Machine-learning estimates, not calculations

{"compound": "ZrO2", "space_group": "P21/c", "system": "+1 state of Na_int, monoclinic", "method": "ML-estimated HSE06", "activation energy for migration [eV]": 2.31}
{"compound": "baddeleyite-type HfO2", "system": "single H interstitial adjacent to one Li atom in an interstitial position", "method": "ML-predicted HSE06", "stabilization energy of the pair in H_i(-1) + Li_i(+1) → H_i–Li_i(0) [eV]": 0.6}
{"compound": "w-AlN", "system": "nearest-neighbor pair of a zirconium atom occupying an aluminum site and silver in place of one aluminum atom", "method": "ML-estimated HSE06", "binding energy (positive if they attract) (Ag_Al(-2) + Zr_Al(0) → Ag_Al–Zr_Al(-2)) [eV]": 0.38}
{"compound": "alpha-Al2O3", "space_group": "R-3c", "system": "complex of Fe on the Al site and a vacant O site", "method": "ML-estimated HSE06", "pair binding energy at total charge +1 [eV]": 1.35}
{"compound": "SiC", "system": "Co_Si-V_Si pair carrying total charge 0, 3C", "method": "ML-predicted HSE06", "diffusion barrier [eV]": 4.57}
{"compound": "wurtzite GaN", "system": "Al_Ga-Mo_Ga pair", "method": "ML-predicted HSE06", "remark": "shallow levels aren't counted", "E(+3/+2) − E_VBM [eV]": 0.77}
{"compound": "B1 MgO", "system": "nearest-neighbor pair of a Be atom at an interstitial site and the Mg vacancy", "method": "surrogate HSE06", "binding energy associated with v_Mg(-1) + Be_i(+2) → v_Mg–Be_i(+1) [eV]": 3.03}
{"compound": "cubic diamond (C)", "system": "Sb on the C site next to interstitial Cu", "method": "estimated HSE06", "binding energy with pair and constituents neutral [eV]": 2.51}
{"compound": "bixbyite Y2O3", "system": "C on O's site next to Te on O's site", "method": "ML-estimated HSE06", "binding energy (positive if they attract) (C_O(+2) + Te_O(0) → C_O–Te_O(+2)) [eV]": 1.85}
{"compound": "zinc-blende InP", "system": "Si_In-Sr_In complex", "method": "ML-HSE06", "binding energy of the 0 complex [eV]": 0.51}
{"compound": "diamond cubic Si", "space_group": "Fd-3m", "system": "Au in place of one Si atom next to Pd replacing a Si atom", "method": "surrogate HSE06", "binding energy of the +1 complex [eV]": 1.48}
{"compound": "rutile SnO2", "space_group": "P42/mnm", "system": "Ge on Sn's site next to Sb on Sn's site", "method": "surrogate HSE06", "binding energy (attraction positive) for Ge_Sn(0) + Sb_Sn(+1) → Ge_Sn–Sb_Sn(+1) [eV]": 0.02}
{"compound": "β-Si3N4", "system": "C on Si's site next to Nb on Si's site", "method": "ML-predicted HSE06", "remark": "shallow levels aren't counted", "+1/0 charge-state transition energy above the VBM [eV]": 2.87}
{"compound": "La2O3", "system": "interstitially diffusing Nb in charge state +5, hexagonal", "method": "ML-predicted HSE06", "migration barrier [eV]": 1.69}
{"compound": "tetragonal SrTiO3", "system": "I on O's site next to interstitial Cr", "method": "ML-predicted HSE06", "binding energy evaluated at mid-gap [eV]": -0.04}
{"compound": "bixbyite In2O3", "space_group": "Ia-3", "system": "complex of Be replacing an In atom and a H_i interstitial", "method": "ML-HSE06", "remark": "shallow levels aren't counted", "ε(+1/0) referenced to the valence band edge [eV]": 0.69}
{"compound": "germanium", "system": "Bi-on-Ge substitution and the V_Ge defect on neighbouring sites", "method": "ML-estimated HSE06", "remark": "shallow levels aren't counted", "ε(-1/-2) above the valence band maximum [eV]": 0.42}